# Learned estimates of DFT results for known or invented materials

Task: estimate the ML-r2SCAN + SOC result for C$_{12}$H$_{12}$N$_{2}$Te$_{2}$ (P$\bar{1}$, no. 2).
Answer: conduction-electron spin splitting 0.0 meV

Q: What does ML-r2SCAN give for MnRhZn$_{6}$ (I4/mmm, no. 139)?
A: The density is 8.33 g/cm³.

Task: estimate the ML-r2SCAN+rVV10 result for trigonal tin disulfide (0001)/orthorhombic platinum digermanide (101).
Answer: shortest interfacial contact distance 2.37 Å

Task: estimate the ML-r2SCAN result for SrNiAuSi$_{2}$ (I$\bar{4}$m2, no. 119).
Answer: ε$_{2}$^inter(3 eV) 11.1